# Output of a DFT surrogate for possibly hypothetical materials

[ML-DFT-r2SCAN] NdSc2GaAg4O8 (P-1): electronic dielectric constant = 5.40
[ML-DFT-r2SCAN] fcc palladium, dilute-limit P incorporation: impurity solution energy relative to its pure element = -0.94 eV
[ML-DFT-r2SCAN] CaSi (I4/mmm): electrical resistivity at 300 K = 38.3 micro-ohm cm
[ML-r2SCAN+rVV10] amorphous Al66Si34 oxynitride with 19% N (remark: a learned potential made the glass): Young's modulus (Y) = 148 GPa
[an ML model of a dielectric-dependent hybrid with spin–orbit coupling] β-Al0.75In0.5Ga0.75O3/β-AlIn0.25Ga0.75O3 on β-Ga2O3(010) (remark: this method failed a lab check): Ev(β-Al₀.₇₅In₀.₅Ga₀.₇₅O₃) - Ev(β-AlIn₀.₂₅Ga₀.₇₅O₃) = 0.12 eV
[ML-DFT-HSE06] MgScIn3S7 (P21), Sn on In's site (remark: further charges may be stable): (+/0) CTL above the VBM = 2.10 eV
[ML-DFT-r2SCAN] amorphous SiO₂/HfO₂ gate stack with 75% Sn–25% Pb oxide dipole layer (remark: a learned potential made the glass; this method failed a lab check; the HfO2 is largely crystalline): ΔVt = -0.276 V
[ML-r2SCAN with HSE06 band edges] Bi₂S₃ (bismuth sulfide) (R-3c), Ca_{Bi} defect (remark: further charges may be stable): (+/0) CTL above the VBM = 0.07 eV
[ML-r2SCAN with HSE06's shift] amorphous Ge63As10Si5S22 (remark: a learned potential made the glass; this method failed a lab check): predicted optical band gap (Tauc) = 0.55 eV
[ML-r2SCAN+rVV10 with HSE06 band edges] hexagonal CdS(0001)A/Cu₂CdSiTe₄(001): Ev(CdS) - Ev(Cu₂CdSiTe₄) = -0.92 eV
[ML-DFT-r2SCAN] Sr (strontium) (P6₃/mmc), dilute-limit Pt incorporation: impurity solution energy relative to its pure element = -1.07 eV
[ML-r2SCAN+rVV10 with HSE06 band edges] Er₂BeSe₄ (Fd-3m), F_{Se} defect, defect formation energy minimized over growth conditions (remark: further charges may be stable): formation energy ΔEf with the Fermi level at the center of the bandgap = 0.30 eV